Surrogate-model predictions

Pb (100) (Fm$\bar{3}$m)/CoAsS (010) (Pca2$_{1}$) junction by surrogate r²SCAN+rVV10 (remark: this method failed a lab check: work of separation) -> ideal work of separation 0.8 J m-2